Rough figures, taken from calculations and perturbed at random.

[approximate r2SCAN meta-GGA] The binding energy of the solute-vacancy pair (positive when bound) for Pd migration by the vacancy mechanism in Ni (Fm-3m, fcc, on Ni's site, paired with a vacancy of Ni) is about 0.2 eV.
The approximate HSE06 hybrid DFT functional places the (+3/+1) level relative to the valence band maximum for a vacancy on the O sublattice paired with a H interstitial in cubic Y₂O₃ (Ia-3) (remark: the atom fills the vacancy) at 2.2 eV.
Within approximate r2SCAN meta-GGA, the ΔE relative to the closest pair (lowest found, q = -2, d = 3.85 Å) for C at a substitutional site paired with Zn at a substitutional site in c-Si comes to about 0.46 eV.
Note that the approximate r2SCAN meta-GGA energy of segregation from the silicon interior to the interface for substitutional B on Ge or Si sites at the Si₀.₅Ge₀.₅/Si(111) interface (1.95×10¹⁴ per cm²) (remark: the alloy is an ordered stand-in) is -0.22 eV.
For the impurity segregation energy (interface minus bulk In₀.₅Ga₀.₅As) for bismuth substituted for arsenic at the interface of In₀.₅Al₀.₅As grown on In₀.₅Ga₀.₅As(001) (0.72×10¹⁴ per cm²), the approximate r2SCAN meta-GGA value is about 0.0 eV.
The approximate HSE06 + spin-orbit coupling data give the Ev(AlP₀.₆₂₅Sb₀.₃₇₅) - Ev(GaAs) for the AlSb₀.₃₇₅P₀.₆₂₅/GaAs interface, pseudomorphic on GaAs(001) as about -0.07 eV.
If approximate HSE06 hybrid DFT is used for Al on Zr's site next to N on O's site in monoclinic ZrO2 (P21/c), the resulting (+3/+2) level's depth below the conduction band minimum is 3.4 eV.
In this work, the energy of segregation from the silicon interior to the interface for the Ge/Si(111) heterojunction with O incorporated interstitially at the interface (1.95×10¹⁴ per cm²) at the approximate r2SCAN meta-GGA level is about 0.04 eV.
Modelling diffusion of interstitial N in polar orthorhombic HfO₂ (Pca2₁, q=-3) (remark: r2SCAN's barrier changed by -0.35 eV from the smaller supercell to the larger, so it may not be converged in the cell's size) with approximate HSE06 hybrid DFT, one finds that the [0 0 1] migration barrier is 1.25 eV.
Our approximate r2SCAN+rVV10 with HSE06 band edges estimate of the Ec(TiS₂) - Ec(ScAl₃C₃) for P-3m1 TiS2(0001) on P63/mmc ScAl3C3(0001) is -0.06 eV.
According to approximate r2SCAN meta-GGA, the Ec(In₀.₂₅Ga₀.₇₅N) - Ec(GaN) for the interface of In₀.₂₅Ga₀.₇₅N grown on (0001) GaN equals about -0.4 eV.
Checked the approximate HSE06 hybrid DFT energy barrier for migration within the (0 0 1) plane for diffusion of interstitial Sb in wurtzite GaN (P6₃mc, q=+3) (remark: In r2SCAN another form that isn't compact lies up to 0.1 eV below the one that the barrier counts from) and got about 1.8 eV.
When carbon substituted for arsenic at the interface of In₀.₂₅Ga₀.₇₅As grown on GaAs(001) (1.56×10¹⁴ per cm²) is treated with approximate HSE06 hybrid DFT, the impurity segregation energy (interface minus bulk In₀.₂₅Ga₀.₇₅As) is 0.0 eV.
Note that the approximate HSE06 hybrid DFT (+3/+2) level relative to the valence band maximum for Zr on Al's site next to a vacancy of N in wurtzite AlN (P63mc) is about 0.73 eV.
The approximate HSE06 hybrid DFT number for the energy barrier for migration within the (0 0 1) plane of migration of the Cl_{O}–V_{O} pair in tetragonal SnO (P4/nmm, q=+3) (remark: The lowest form's or the saddle's largest moves, in the smaller cell and then in HSE06, add up to over 0.8 Å, so HSE06's value is less sure) is about 1.4 eV.
Modelling Rh(111) on Pt-ended PtCoO2(0001) (delafossite structure) with approximate r2SCAN+rVV10, one finds that the interfacial work of separation is 5.99 J/m^2.
The approximate PBE0 number for the binding energy Eb for Si_{La}⁻¹ + V_{O}⁻² → (Si_{La}–V_{O})⁻³ (positive means attraction) of a Si substitutional on La paired with a vacancy on the O sublattice in hexagonal La₂O₃ (P-3m1) (remark: the host may rearrange around Si_La–v_O(-3)) is about 0.64 eV.
